{"formula": "Ca4Sn3SF16", "sg": "#71", "case": "(001) facet", "xc": "ML-r²SCAN", "ionization potential [eV]": 6.22}